# Properties predicted by machine learning for real and hypothetical materials (not first-principles results)

At the ML-r2SCAN level, Pd2Ta7La3N3 (I-42m) shows a bulk modulus of 159 GPa.

According to ML-r2SCAN, SnNa4Ge2S6 (C2) has a hole mass of 1.4 m_e.